Compound & Symmetry & Case & Theory & Filled surface-state level above E_v [eV] \\
\hline
Na₂UO₆ & P-3, no. 147 & (10-10)-oriented surface & ML-r²SCAN+U & 0.223 \\
Ba₂(SO₅)(SO₃) & Pm, no. 6 & (0 0 1)-oriented surface & ML-r²SCAN & 0.287 \\
Na₂Cu₂CrO₆ & C2/m, no. 12 & (1 0 -1)-oriented surface & ML-r²SCAN & 0.191 \\
SrSeO₄ & I4₁/a, no. 88 & (1 1 0)-oriented surface & ML-r²SCAN & 0.56 \\
CdMnTeSe & R3m & (01-18) surface & ML-r²SCAN+rVV10 & 0.249 \\
colquiriite-type LiCaGaF₆ & - & (0001)-oriented surface & ML-r²SCAN & 0.62 \\
MgBe₃Se₄ & P-4m2, no. 115 & (1 0 0)-oriented surface & ML-r²SCAN & 0.209 \\
Sr₄InRuO₈ & Cmmm, no. 65 & (2 0 1)-oriented surface & ML-r²SCAN & 0.458 \\